Q: What does ML-r²SCAN give for Mg3Ti2ZrN6 [#157]?
A: The transverse sound speed is 5.37 km/s.

Q: What does ML-r²SCAN give for Mn2IrAl3 [P4/mmm]?
A: The transverse sound speed is 3.45 km/s.

Task: estimate the ML-r2SCAN+U result for Ca2MnZrO6 [#14].
Answer: transverse sound speed 4.74 km/s

Q: What does ML-r²SCAN give for Ca2Ir3AgSi4 [#115]?
A: The transverse sound speed is 2.12 km/s.

Q: What does ML-r²SCAN give for Hf3MgCuSn4Pd3 [#139]?
A: The transverse sound speed is 2.15 km/s.

Task: estimate the ML-r²SCAN result for Au3GaSn [#12].
Answer: transverse sound speed 1.094 km/s

Task: estimate the ML-r²SCAN result for CaGa2S4 [Fddd].
Answer: transverse sound speed 2.84 km/s

Task: estimate the ML-r²SCAN result for Zr2Sc2TiHg2B18 [#99].
Answer: transverse sound speed 4.47 km/s